Estimates from a network trained on simulations for known or invented materials (not first-principles results)

Formula, Space group, Method, Plasma frequency [eV]
Mg3Sc15Ga11, P-6m2, ML-r²SCAN, 1.54
La5In9Ga6Ag5, I-4, ML-r²SCAN, 2.53